Estimates for ideal, clean interfaces

[ML-estimated r2SCAN+rVV10] Ce(001) deposited on SiO2(101) (α-cristobalite type) (remark: this method failed a lab check: a work of adhesion's change between two substrates): work of interfacial separation per unit area = 0.4 J m⁻²
[ML-estimated r2SCAN+rVV10] V3Ge(111) [Pm-3n] on top of W(110) [Im-3m]: interface separation energy = 5.03 J m⁻²
[ML-estimated r2SCAN+rVV10] AuSn(10-10) [P6_3/mmc] on top of Ni3Si(111) [Pm-3m]: interface separation energy = 2.17 J m⁻²
[ML-estimated r2SCAN+rVV10] NbFeSb(110) [F-43m] on top of LaCuOSe(100) [P4/nmm]: interface separation energy = 1.58 J m⁻²